Compound & Symmetry & Theory & Remark & Result \\
\hline
Pb₀.₅Ca₀.₅HfO₃/LaScO₃ heterojunction, pseudomorphic on KTaO₃(001) & - & an ML model of a dielectric-dependent hybrid + spin-orbit coupling & this method failed a lab check & ΔEv (first layer relative to the second layer) 1.05 eV \\
SrCaBaAs₂ & Cmc2₁ & ML-r2SCAN and r2SCAN+rVV10 & - & static εr 15.9 \\
Fm-3m Ir(110) on Pnnm CrB4(101) & - & ML-r2SCAN+rVV10 & this method failed a lab check & ideal work of separation (W_sep) 4.77 J/m² \\
In (101)–rutile-type GeO₂ (101) interface & - & ML-r2SCAN+rVV10 & this method failed a lab check & separation work 1.05 J/m² \\
In8(GaH4)Se7 & F-43m & ML-r2SCAN+rVV10 & - & estimated E_gap 0.00 eV \\
CeNa₂I₆ & P2₁/c & ML-r2SCAN+rVV10 & - & mh 3.5 m0 \\
PtRhFe₂ & P4/mmm & ML-DFT-r2SCAN & - & average linear thermal expansivity at T = 300 K 10.5 ppm/°C \\
SnCF₈ & P2₁/c & ML-r2SCAN+rVV10 & - & ΔEf -2.33 eV/atom \\